# Machine-learning estimates

As5Ba12O19Pb3 (R-3) by ML-r2SCAN+rVV10 → enthalpy of formation -2.3 eV/atom
GaLi2Na6Pt4Zn3 (F-43m) by ML-r2SCAN → enthalpy of formation -0.3 eV/atom